Calculated results with some random noise added

{"formula": "wurtzite AlN", "case": "C on N's site next to a vacancy of N", "xc": "approximate HSE06", "transition level below conduction band (+3/+2) [eV]": 5.51}
{"formula": "HfO2", "sg": "Pca21", "case": "Lu on the Hf site", "xc": "approximate HSE06", "remark": "the host may rearrange around Lu_Hf(+1)", "transition level below conduction band (+1/0) [eV]": 6.18}